Properties predicted by machine learning for possibly hypothetical materials (not simulated directly):

[ML-r²SCAN] Mn (space group I-43m, #217), dilute Ni solute: heat of solution from its element = -0.5 eV
[ML-r²SCAN] Hf4Zr5C9 (space group C2/m), (20-1) surface: surface energy = 1.8 J/m²
[ML-r²SCAN] Al2InGa2SiSn6 (space group Pmmm, #47): energy of formation = 0.2 eV per atom
[ML-HSE06] VLiK2O4 (space group P2_12_12_1, #19), (100) surface plane, from the bulk band edges: ionization potential = 6.3 eV
[ML-HSE06] ordered Cd0.5Zn0.5S (space group C222, #21): electronic permittivity = 5.2
[ML-r2SCAN+U] WFe2O6 (space group P4_2/mnm, #136), Fe and W on each other's sites, charge: 0: energy to exchange two nearby atoms = 1.1 eV
[ML-r²SCAN] CaMgGa (space group Pnma), (101) surface: work function = 3.0 eV
[ML-r2SCAN+rVV10] In(110) (I4/mmm) grown on ZnTe(110) (F-43m) (remark: this method failed a lab check): work of separation = 0.5 J/m²
[ML-r2SCAN+rVV10] GaSb(100) (F-43m) grown on Zr5Ge3(10-10) (P6_3/mcm) (remark: this method failed a lab check): work of separation = 2.6 J/m²
[ML-HSE06+SOC] Si0.5625Ge0.4375/Si0.90625Ge0.09375 heterojunction on a (001) Si0.25Ge0.75 substrate (remark: this method failed a lab check): hole barrier from the first layer into the second = 0.2 eV
[ML-HSE06+SOC] Al0.125Ga0.875As0.5625Sb0.4375/Al0.4375Ga0.5625As0.1875Sb0.8125 heterojunction on a (001) InP substrate (remark: this method failed a lab check): electron barrier from the first layer into the second = 0.4 eV
[ML-RPBE] ReLaBa2O6 (space group Fm-3m, #225), (100) surface plane: adsorption energy of H by RPBE = -0.3 eV
[ML-PBEsol+SOC] Pt4SrSi4 (space group I4/m, #87): resistivity at 300 K = 43 μΩ cm
[ML-r2SCAN with HSE06 band edges] W5Si3 on ZnSe(110) (remark: this method failed a lab check): electron barrier = 0.9 eV
[ML-HSE06] Sr5As2S2 (space group R-3m, #166): estimated band gap = 1.6 eV
[ML-HSE06+SOC] In0.25Ga0.75As/Si0.71875Ge0.28125 heterojunction on a (001) GaAs substrate (remark: this method failed a lab check): hole barrier from the first layer into the second = 0.0 eV